Estimates from a network trained on simulations for known or invented materials (not first-principles results).

1. Sn₃Ti₄CaO₁₂ (space group Pmmn, orthorhombic), Sn vacancy: ML-hybrid DFT (HSE06) (remark: further charges may be stable) transition level above valence band (0/-1) 0.39 eV
2. magnesium selenite (space group Pnma, orthorhombic), Co dopant on a Mg site: ML-DD-RSH-CAM (remark: further charges may be stable) transition level above valence band (0/-1) 5.12 eV
3. In2MgSe4 (space group Pnma), Zn on In's site: ML-hybrid DFT (HSE06) (remark: further charges may be stable) transition level above valence band (0/-1) 0.32 eV
4. ScPSe3S (space group P-1), Pb on Sc's site: ML-hybrid DFT (HSE06) (remark: further charges may be stable) transition level above valence band (0/-1) 0.67 eV
5. In2O3 (space group P-3m1), Se on O's site: ML-hybrid DFT (HSE06) (remark: further charges may be stable) transition level above valence band (0/-1) 2.95 eV
6. AgCoSbS3 (space group P212121), Ag vacancy: ML-r2SCAN with HSE06 band edges (remark: further charges may be stable) transition level above valence band (0/-1) 0.09 eV
7. zinc carbonate (space group R3̄c, rhombohedral), Li dopant on a Zn site: ML-r2SCAN with HSE06 band edges (remark: further charges may be stable) transition level above valence band (0/-1) 1.06 eV
8. aluminum fluoride (space group R3̄c, rhombohedral), interstitial Cu atom: ML-r2SCAN with HSE06 band edges (remark: further charges may be stable) transition level above valence band (0/-1) 8.89 eV
9. Sc₂TeSe₂ (space group Immm, orthorhombic), Ga dopant on a Sc site: ML-DD-RSH-CAM (remark: further charges may be stable) transition level above valence band (0/-1) 1.48 eV
10. SnGaBaH (space group P3m1, trigonal), Ni dopant on a Ga site: ML-r2SCAN with HSE06 band edges (remark: further charges may be stable) transition level above valence band (0/-1) 0.29 eV
11. Sn₂MgCaSe₄ (space group P2/m, monoclinic), Mg vacancy: ML-hybrid DFT (HSE06) (remark: further charges may be stable) transition level above valence band (0/-1) 0.00 eV
12. cadmium diphosphide (space group Pna2₁, orthorhombic), N dopant on a P site: ML-hybrid DFT (HSE06) (remark: further charges may be stable) transition level above valence band (0/-1) 1.85 eV
13. calcium metasilicate (space group C2/c, monoclinic), N dopant on an O site: ML-hybrid DFT (HSE06) (remark: further charges may be stable) transition level above valence band (0/-1) 2.23 eV
14. BeAgAsO₄ (space group I4̄, tetragonal), O self-interstitial: ML-r2SCAN with HSE06 band edges (remark: further charges may be stable) transition level above valence band (0/-1) 2.09 eV
15. tin dioxide (space group P4₂/mnm, tetragonal), Hg dopant on a Sn site: ML-PBE0 (remark: further charges may be stable) transition level above valence band (0/-1) 1.42 eV
16. C₁₀H₁₂La₂O₁₆ (space group P2₁/c, monoclinic), Se dopant on an O site: ML-r2SCAN+rVV10 with HSE06 band edges (remark: further charges may be stable) transition level above valence band (0/-1) 4.74 eV